Machine-learning estimates, not calculations

Task: estimate the ML-HSE06 result for a Ti_Hf substitution next to an extra, interstitial H atom in monoclinic HfO2 (remark: shallow levels aren't counted).
Answer: ε(0/-2) measured down from the conduction band edge 1.3 eV

Task: estimate the ML-HSE06 result for a nearest-neighbor pair of substitutional F on the O sublattice and an Ag atom occupying a Ti site in anatase TiO2 (remark: shallow levels aren't counted).
Answer: ε(+1/0) above the valence band maximum 1.04 eV

Task: estimate the ML-predicted HSE06 result for the Mg-on-Ce substitution in the first coordination shell of one Si atom in place of a host Ce atom in fluorite CeO2.
Answer: stabilization energy of the pair in Mg_Ce(-2) + Si_Ce(0) → Mg_Ce–Si_Ce(-2) 0.44 eV

Q: What does ML-predicted HSE06 give for the Ta_Sn-Be_i complex in rutile SnO2?
A: The binding energy (positive if they attract) (between neutral defects) is -0.47 eV.